# Approximate values from a learned model

an ML model of the study of adsorption in HSE06 (starting from r²SCAN's structures) gives the (010) surface plane of intermetallic Ir$_{4}$GaPb$_{3}$ (Pm, monoclinic) an adsorption energy E$_{ads}$ of OH calculated with the HSE06 hybrid functional of 0.28 eV.

an ML model of the study of adsorption in HSE06+D4 (starting from r²SCAN's structures) predicts that the (010) surface plane of scandium gold germanide ScAu$_{2}$Ge (Cmcm, orthorhombic) has a HSE06-D4 adsorption energy of OH of -0.37 eV.

ML-RPBE predicts that the (100) surface plane of intermetallic UAu$_{4}$ (I4/m, tetragonal) has a RPBE-calculated adsorption energy E$_{ads}$ for OH of -0.81 eV.

an ML model of the study of adsorption in HSE06+D4 (starting from r²SCAN's structures) predicts that InZnLaTe3(10-1) surface (P-1) has a ΔE_S* (HSE06+D4) of -0.12 eV.

ML-RPBE gives the (11-26) surface of Ca3Si9B36C (R3m) a DFT-RPBE adsorption energy E$_{ads}$ of O of -1.65 eV.

ML-r²SCAN predicts that the (112) surface plane of yttrium zirconium gallium nitride Y$_{2}$ZrGaN (P4/mmm, tetragonal) has a F adsorption energy (r2SCAN) of -3.38 eV.

ML-RPBE gives the (100) surface of Ni2GaAs (P21/c) a DFT-RPBE adsorption energy E$_{ads}$ of N of 1.30 eV.

ML-RPBE gives the (001) surface of SiOsRh (P2/m) a DFT-RPBE adsorption energy E$_{ads}$ of H of -0.30 eV.

ML-r²SCAN gives the (171) surface plane of intermetallic Ni$_{2}$Pt$_{3}$Mg$_{2}$ (Cmmm, orthorhombic) a H adsorption energy (r2SCAN) of -0.75 eV.

ML-RPBE gives the (11-20) surface of Co4SnSi3 (R3) a DFT-RPBE adsorption energy E$_{ads}$ of H of -0.27 eV.

ML-RPBE predicts that the (001) surface plane of zinc nickel silicide ZnNiSi (P2$_{1}$/m, monoclinic) has a DFT-RPBE adsorption energy E$_{ads}$ of H of 0.05 eV.

ML-r²SCAN predicts that the (100) surface plane of Al$_{3}$Cu$_{2}$GePd$_{3}$ (C2/m, monoclinic) has an O adsorption energy (r2SCAN) of -0.35 eV.

ML-RPBE predicts that the (111) surface of AgAu3 (Pm-3m) has a RPBE-calculated adsorption energy E$_{ads}$ for HCOO of -0.05 eV.

ML-RPBE predicts that the (110) surface of CoAuV2 (Fm-3m) has a DFT-RPBE adsorption energy E$_{ads}$ of H of -0.60 eV.

ML-RPBE predicts that the (111) surface plane of strontium gallium arsenide SrGa$_{2}$As$_{2}$ (P2$_{1}$/c, monoclinic) has a DFT-RPBE adsorption energy E$_{ads}$ of H of 0.23 eV.

ML-r²SCAN predicts that the (0001) surface of La2Tc3Ir (P63/mmc) has a *NH$_{3}$ adsorption energy ΔE from r2SCAN of -0.95 eV.

an ML model of the study of adsorption in HSE06+D4 (starting from r²SCAN's structures) gives the (114) surface plane of intermetallic Au$_{7}$CdAg$_{2}$ (I4/mmm, tetragonal) a ΔE_H* (HSE06+D4) of -0.02 eV.

ML-r²SCAN gives the (111) surface plane of intermetallic ZrNi$_{3}$ (Pm$\bar{3}$m, cubic) a F adsorption energy (r2SCAN) of -1.78 eV.

ML-RPBE predicts that the (130) surface plane of Hf$_{4}$GeN$_{2}$ (Cmcm, orthorhombic) has a DFT-RPBE adsorption energy E$_{ads}$ of H of -1.17 eV.

an ML model of the study of adsorption in HSE06+D4 (starting from r²SCAN's structures) predicts that the (10$\bar{1}$) surface plane of yttrium bismuth oxide Y$_{3}$BiO$_{6}$ (P2$_{1}$, monoclinic) has a HSE06-D4 adsorption energy of NH$_{3}$ of -1.14 eV.

ML-RPBE predicts that the (001) surface plane of thulium nickel germanide Tm$_{2}$Ni$_{3}$Ge$_{5}$ (C2/c, monoclinic) has a RPBE-calculated adsorption energy E$_{ads}$ for CO of -0.93 eV.

ML-RPBE gives the (101) surface of LaPtGa (Pnma) a DFT-RPBE adsorption energy E$_{ads}$ of H of -0.32 eV.

ML-r²SCAN gives the (110) surface plane of Mg$_{2}$GeSiP$_{4}$ (I$\bar{4}$, tetragonal) a *OOH adsorption energy ΔE from r2SCAN of 2.65 eV.

an ML model of the study of adsorption in HSE06+D4 (starting from r²SCAN+rVV10's structures) gives the (001) surface plane of zirconium zinc phosphide Zr$_{2}$ZnP (P2$_{1}$/m, monoclinic) a ΔE_O* (HSE06+D4) of -2.18 eV.

ML-RPBE predicts that the (11$\bar{2}$6) surface plane of zirconium titanium nitride ZrTi$_{4}$N$_{2}$ (R$\bar{3}$m, rhombohedral) has a DFT-RPBE adsorption energy E$_{ads}$ of H of -1.23 eV.

an ML model of the study of adsorption in HSE06+D4 (starting from r²SCAN's structures) gives the (100) surface plane of barium lutetium selenide BaLu$_{2}$Se$_{4}$ (P2/m, monoclinic) a HSE06-D4 adsorption energy of CO of -0.48 eV.

an ML model of the study of adsorption in HSE06 (starting from r²SCAN+rVV10's structures) predicts that the (230) surface of YBiAl2S6 (Pmn21) has an adsorption energy E$_{ads}$ of CO calculated with the HSE06 hybrid functional of -0.51 eV.

ML-RPBE predicts that the (001) surface of Hf10Zr12V2Co3Si5 (P21/c) has a DFT-RPBE adsorption energy E$_{ads}$ of H of -1.03 eV.

ML-RPBE predicts that the (321) surface plane of tantalum titanium cobalt phosphide Ta$_{2}$Ti$_{4}$Co$_{2}$P$_{7}$ (I$\bar{4}$3d, cubic) has a RPBE-calculated adsorption energy E$_{ads}$ for OH of -1.48 eV.

an ML model of the study of adsorption in HSE06+D4 (starting from r²SCAN's structures) gives the (02$\bar{2}$1) surface plane of lithium barium zinc oxide LiBa$_{3}$ZnO$_{6}$ (R$\bar{3}$c, rhombohedral) a ΔE_H* (HSE06+D4) of -2.71 eV.

ML-RPBE predicts that the (001) surface plane of hafnium molybdenum carbide HfMoC (P4/nmm, tetragonal) has a DFT-RPBE adsorption energy E$_{ads}$ of H of 0.21 eV.

an ML model of the study of adsorption in HSE06 (starting from r²SCAN's structures) predicts that the (211) surface plane of barium magnesium germanide BaMg$_{4}$Ge$_{2}$ (P4$_{2}$/mnm, tetragonal) has a hybrid-DFT (HSE06) adsorption energy for *H of -0.52 eV.